# Surrogate-model predictions for known or invented materials (not calculations)

[ML-HSE] CrAl3 (Pm-3m): predicted band-gap energy = 0.00 eV
[ML-HSE] NbVWRu (F-43m): predicted band-gap energy = 0.00 eV
[ML-HSE] TlHTeOF4 (P-1): predicted band-gap energy = 5.48 eV
[ML-HSE] Y3SeS2F3 (R-3m): predicted band-gap energy = 2.78 eV
[ML-HSE] Sr3Mn5GaWO15 (C2/m): predicted band-gap energy = 2.73 eV
[ML-GW (G0W0 from r2SCAN)] YSbSe3 (P21/m): predicted band-gap energy = 1.69 eV
[ML-HSE] C13H19N3Se5 (P2_1): predicted band-gap energy = 2.67 eV
[ML-HSE] K3Si4Te3As5 (P312): predicted band-gap energy = 1.62 eV
[ML-HSE] Y4NiSe3 (Cmmm): predicted band-gap energy = 0.00 eV
[ML-HSE] ordered Tb2Se1.8S1.2 (Fddd) (remark: 4f levels left out): predicted band-gap energy = 2.07 eV
[ML-HSE] Sc2Ni3As3P (Pm-3m): predicted band-gap energy = 0.00 eV
[ML-HSE] TlPH2Se2 (C2/c): predicted band-gap energy = 2.24 eV
[ML-HSE] K2Ra2LiBi3O12 (I-4m2): predicted band-gap energy = 1.18 eV
[ML-HSE] PbTe2S5 (Aem2): predicted band-gap energy = 1.31 eV
[an ML model of an optimally tuned hybrid] metaboric acid (HBO2) (P1): predicted band-gap energy = 10.97 eV
[ML-HSE] SnGeSeS (P2_1/m): predicted band-gap energy = 1.20 eV
[ML-HSE] La4IrTe3 (P2/c): predicted band-gap energy = 0.00 eV
[ML-HSE] MnSi6C5N2 (Cmc2_1): predicted band-gap energy = 3.43 eV
[ML-HSE] CsPb2BS4 (R3): predicted band-gap energy = 2.64 eV
[ML-HSE] Li26CuBi9 (P31m): predicted band-gap energy = 0.64 eV
[ML-HSE] Sr5Cu3NiP8 (P-1): predicted band-gap energy = 0.00 eV
[ML-HSE] ordered Cs2Te0.5S2.5 (P2_1/m): predicted band-gap energy = 2.23 eV
[ML-HSE] Ba3CuBiSbTe (Cmcm): predicted band-gap energy = 0.00 eV
[ML-HSE06+D3] Bi2Sc4S9 (P4_2/ncm): predicted band-gap energy = 1.70 eV
[ML-HSE] SmCd3P3 (P6_3/mmc) (remark: 4f levels left out): predicted band-gap energy = 1.16 eV
[ML-HSE] Zn2InTaN4 (Pmn2_1): predicted band-gap energy = 3.05 eV
[ML-HSE] KBiCdBr6 (P312): predicted band-gap energy = 4.12 eV
[ML-HSE] Hf7Ta7Ge14BiO47 (Pmm2): predicted band-gap energy = 2.55 eV
[ML-HSE] CuNbO3(CO2) (P4mm): predicted band-gap energy = 2.31 eV
[ML-HSE] Co2Al2Ge (P-3m1): predicted band-gap energy = 0.00 eV
[ML-HSE] K2Rb2Ca2CePuS8 (P2_1/c): predicted band-gap energy = 1.71 eV
[ML-HSE] SrInCuTe3 (Cmcm): predicted band-gap energy = 0.05 eV